| crystal | method | result |
|---|---|---|
| RbCl (100) (Fm$\bar{3}$m)/ScNbO$_4$ (11$\bar{1}$) (P2/c) heterojunction | ML-r2SCAN+rVV10 with HSE06 band edges | valence band offset ΔE$_v$ (positive if lower in ScNbO$_4$) 0.05 eV |
| AlPO$_4$ (0001) (P3$_1$21)/Zr$_3$GeO$_8$ (001) (I$\bar{4}$2m) heterojunction | ML-r2SCAN+rVV10 with HSE06 band edges | valence band offset ΔE$_v$ (positive if lower in Zr$_3$GeO$_8$) -0.40 eV |
| ZnSnAs$_2$ (110) (I$\bar{4}$2d)/CaO (100) (Fm$\bar{3}$m) heterojunction | ML-r2SCAN+rVV10 with HSE06 band edges | valence band offset ΔE$_v$ (positive if lower in CaO) 1.89 eV |
| In$_2$O$_3$ (100) (Ia$\bar{3}$)/CuGaS$_2$ (101) (I$\bar{4}$2d) heterojunction, fit 2 | ML-r2SCAN+rVV10 with HSE06 band edges | valence band offset ΔE$_v$ (positive if lower in CuGaS$_2$) -2.03 eV |
| CaHI (001) (P4/nmm)/CuAlO$_2$ (11$\bar{2}$0) (R$\bar{3}$m) heterojunction | ML-r2SCAN+rVV10 with HSE06 band edges | valence band offset ΔE$_v$ (positive if lower in CuAlO$_2$) -1.49 eV |
| Lu$_2$WO$_6$ (001) (P2/c)/Ga$_2$O$_3$ (100) (C2/m) heterojunction | ML-r2SCAN+rVV10 with HSE06 band edges | valence band offset ΔE$_v$ (positive if lower in Ga$_2$O$_3$) 0.01 eV |
| R3m GeTe(11-20) on I4/mcm SrS2(100) | ML-r2SCAN+rVV10 with HSE06 band edges | valence band offset ΔE$_v$ (positive if lower in SrS$_2$) 0.73 eV |
| Rh$_2$O$_3$ (100) (Pbcn)/BaS (100) (Fm$\bar{3}$m) heterojunction | ML-r2SCAN+rVV10 with HSE06 band edges | valence band offset ΔE$_v$ (positive if lower in BaS) 0.45 eV |
| La$_2$O$_3$ (0001) (P$\bar{3}$m1)/MnPS$_3$ (001) (C2/m) heterojunction, fit 2 | ML-r2SCAN+rVV10 with HSE06 band edges | valence band offset ΔE$_v$ (positive if lower in MnPS$_3$) 0.57 eV |
| InP (100) (F$\bar{4}$3m)/C (100) (Fd$\bar{3}$m) heterojunction | ML-r2SCAN+rVV10 with HSE06 band edges | valence band offset ΔE$_v$ (positive if lower in C) 0.29 eV |
| AlInN$_2$ (100) (Pmc2$_1$) [wurtzite (11-20)]/Sb$_2$S$_3$ (100) (Pnma) heterojunction | ML-r2SCAN+rVV10 with HSE06 band edges | valence band offset ΔE$_v$ (positive if lower in Sb$_2$S$_3$) -0.82 eV |
| P63/mmc WS2(0001) on P-3m1 Ba5Nb4O15(0001) | ML-r2SCAN+rVV10 with HSE06 band edges | valence band offset ΔE$_v$ (positive if lower in Ba$_5$Nb$_4$O$_{15}$) 0.79 eV |
| Ca$_3$SnO (100) (Pm$\bar{3}$m)/Zr$_3$GeO$_8$ (001) (I$\bar{4}$2m) heterojunction | ML-r2SCAN+rVV10 with HSE06 band edges | valence band offset ΔE$_v$ (positive if lower in Zr$_3$GeO$_8$) 5.48 eV |
| Fm-3m K2PtCl6(110) on Pnma MoO3(100) | ML-r2SCAN+rVV10 with HSE06 band edges | valence band offset ΔE$_v$ (positive if lower in MoO$_3$) 1.55 eV |
| LaSeF (0001) (P6$_3$/mmc)/Li$_2$S (111) (Fm$\bar{3}$m) heterojunction | ML-r2SCAN+rVV10 with HSE06 band edges | valence band offset ΔE$_v$ (positive if lower in Li$_2$S) 0.63 eV |
| F-43m BAs(100) on C2/c YNbO4(010) | ML-r2SCAN+rVV10 with HSE06 band edges | valence band offset ΔE$_v$ (positive if lower in YNbO$_4$) 4.50 eV |